# Estimates from a network trained on simulations for known or invented materials (not calculations)

crystal; symmetry; system; functional; remark; result
Y5SiS4; I4/m; -; ML-DFT-r2SCAN; -; intrinsic resistivity at 300 K 21 μΩ-cm
Rh alloyed with F (T = 450 K); -; -; ML-DFT-r2SCAN; -; segregation free energy at grain boundaries (ΔF_seg) -1.4 eV
Rb4Hf5O12; P-3m1, no. 164; -; ML-r2SCAN+U and HSE06; -; static ε_r 14
CuCr2PaO8; I-4m2, no. 119; -; ML-r2SCAN+U; -; estimated band gap 0.4 eV
tungsten(110) coating on indium oxide (0001) (corundum type); -; -; ML-r2SCAN+rVV10; this method failed a lab check; interfacial work of separation 2.0 J/m²
amorphous La61Ti20Nb19 oxide; -; -; ML-r2SCAN with HSE06's shift; "a learned potential made the glass; this method failed a lab check"; estimated E_Tauc 4.6 eV
Al0.6875Ga0.3125P0.625Sb0.375/GaP0.25As0.75 interface on a (110) Al0.5Ga0.5P substrate; -; -; ML-HSE06 + spin-orbit coupling; this method failed a lab check; E_v(first layer) - E_v(second layer) 0.2 eV
Re; P63/mmc, no. 194; Ti at infinite dilution; ML-DFT-r2SCAN; -; solution energy relative to the elemental solute -0.5 eV